Values estimated by a neural network (not simulated directly):

Compound & Space group & Method & Electron effective mass m* [m₀] \\
\hline
MnC4H8Br2 & No. 12 & ML-r2SCAN+rVV10 & 7.5 \\
Ca$_3$(O$_3$)(SeO$_3$)$_3$ & P1, no. 1 & ML-r2SCAN & 0.76 \\
Y$_6$Lu$_4$MnCu$_2$Ge$_2$S$_{21}$ & P-1, no. 2 & ML-r2SCAN & 1.98 \\
PbCuO$_2$ & Imma, no. 74 & ML-r2SCAN & 1.48 \\
ZnIn$_2$Se$_4$ & R3m, no. 160 & ML-r2SCAN+rVV10 & 0.109 \\
AlB$_3$O$_6$ & C2, no. 5 & ML-r2SCAN & 0.64 \\
SmMgON & Pmc21 & ML-r2SCAN & 0.50 \\
C$_{13}$H$_{10}$Cl$_2$O$_3$ & P-1, no. 2 & ML-r2SCAN+rVV10 & 7.7 \\
Ca$_4$Zr$_2$TiV$_2$N$_{10}$ & I4cm, no. 108 & ML-r2SCAN & 0.56 \\
Ca$_7$Ag$_2$Al$_6$F$_{34}$ & C2/m, no. 12 & ML-r2SCAN & 0.71 \\
Sr$_3$In$_2$RhF$_{16}$ & P-1, no. 2 & ML-r2SCAN & 22.4 \\
LiMgAsO$_4$ & P1, no. 1 & ML-r2SCAN & 0.52 \\
Ca$_2$MgCrN$_4$ & Pmn2$_1$, no. 31 & ML-r2SCAN & 3.0 \\
C$_8$H$_{16}$Mg$_2$Se$_4$ & P2$_1$/c, no. 14 & ML-r2SCAN+rVV10 & 1.57 \\
AmP$_5$O$_{14}$ & Pmna, no. 53 & ML-r2SCAN & 33 \\
Hg$_2$SBrCl & C2/m, no. 12 & ML-r2SCAN+rVV10 & 0.31 \\